Estimates, from a fitted model

# ML-estimated elastic constant C44 [GPa]; ML-estimated Debye temperature [K]; ML-estimated bulk modulus [GPa]
ZnBa2BrF5 | 27 269 53
MoC [P-6m2] | 270 784 360
B2Pd | 100 489 230
NdTiNb | 18 203 71
BAs0.92N0.08 | 140 652 140
Pr0.72Ce2.28GaN0.924O0.14 [Pm-3m] | 35 249 75
Tc2La | 26 173 120
Ca0.85Pb0.15F2 | 36 419 79
Xe0.25Se0.75 | 10 128 11
Fe0.8648Ni0.0552O | 52 466 170
BCl3O9 | 7.9 246 14
PS3 [Pm-3m] | 5.2 212 11
Mn2YO2Ge | 58 396 100
NbP0.7As0.3 | 110 521 200
NbSi2Ni2 | 100 453 190
LiAs2I6Br | 8 124 14
YbTe3 | 17 168 42
Ca2NBr (calcium nitride bromide) | 36 370 63
HoAsMo | 67 306 130
Os0.95Ru0.05 | 260 473 400
MgTaCo | 71 316 140
CoCu2Al | 100 449 150
Pd4Eu3F4 | 37 240 90
Zn3Al2Si3O12 [Ia-3d] | 90 682 180
Fe0.2Mn0.8 | 120 423 120
Ni2YGe2C | 63 371 140